# ML estimates for known or invented materials (not first-principles results)

ML-r2SCAN+rVV10 with HSE06 band edges gives cubic FeCo(110)/hexagonal K₃Sb(0001), lattice match 2 (remark: this method failed a lab check) an electron barrier height of 0.02 eV.

ML-r2SCAN+rVV10 with HSE06 band edges predicts that body-centered cubic Na(100)/cubic RbI(100), lattice match 2 (remark: this method failed a lab check) has an electron barrier height of 0.58 eV.